Predictions of a model fitted to DFT for materials that may not exist:

ML-r²SCAN+rVV10 run on BaAg2S2 (Pnma) finished: mean linear CTE at 300 K = 17.4 ppm/K
ML-r²SCAN, quasi-harmonic to first order run on CaNiSi (P213, #198) finished: mean linear thermal expansion coefficient at 300 K from r2SCAN = 9.8 ppm/K
ML-r²SCAN, quasi-harmonic to first order run on Pa2Co6B (Fm-3m, #225) finished: mean linear thermal expansion coefficient at 300 K from r2SCAN = 10.5 ppm/K
ML-DFT-r2SCAN run on TiSiSe3 (P213, #198) finished: mean linear CTE at 300 K = 13.9 ppm/K
ML-r²SCAN, quasi-harmonic to first order run on ZrAl2C3 (P-3m1, #164) finished: mean linear thermal expansion coefficient at 300 K from r2SCAN = 6.7 ppm/K
ML-DFT-r2SCAN run on Co3C (Pnma) finished: mean linear CTE at 300 K = 11.1 ppm/K
ML-r²SCAN, quasi-harmonic to first order run on MgAg2Ga (Fm-3m, #225) finished: mean linear thermal expansion coefficient at 300 K from r2SCAN = 24.7 ppm/K
ML-r²SCAN, quasi-harmonic to first order run on FSbO4 (P21/c, #14) finished: mean linear thermal expansion coefficient at 300 K from r2SCAN = 6.7 ppm/K
ML-r²SCAN, quasi-harmonic to first order run on NiDy4N4 (I4/mmm, #139) finished: mean linear thermal expansion coefficient at 300 K from r2SCAN = 7.9 ppm/K
ML-r²SCAN, quasi-harmonic to first order run on Y3RhCu2 (P-3m1, #164) finished: mean linear thermal expansion coefficient at 300 K from r2SCAN = 12.5 ppm/K
ML-DFT-r2SCAN run on Sc2Nb3Fe12Si2Ni4 (P2/m) finished: mean linear CTE at 300 K = 9.1 ppm/K
ML-DFT-r2SCAN run on NaLi3MgSnF10 (Pmma, #51) finished: mean linear CTE at 300 K = 26.3 ppm/K